Crystal; Space group; Functional; Infrared intensity sum [km/mol]
Mg2TeSe; No. 122; ML-r²SCAN+rVV10 and r²SCAN; 1099
Hf2BeInCuS8; No. 2; ML-r2SCAN; 5608
LaGa3(BO3)4; No. 155; ML-r2SCAN; 17346
AcTiNbO6; Pna21; ML-r2SCAN; 15678
Sr3Be2O5; No. 14; ML-r2SCAN; 6450
Sr3Mg4Te6Se3; No. 14; ML-r²SCAN+rVV10 and r²SCAN; 3478
LiBC; No. 64; ML-r2SCAN; 3217
ZnIn2SnO6; No. 146; ML-r2SCAN; 6616
Ba6Nb3TlIn2O18; P-1; ML-r2SCAN; 33420
Ba2AgIrO6; I4/m; ML-r²SCAN and HSE06; 10348
Mg3Zn6Ti4TeO20; No. 12; ML-r2SCAN; 26292
MgSe; P63/mmc; ML-r2SCAN; 900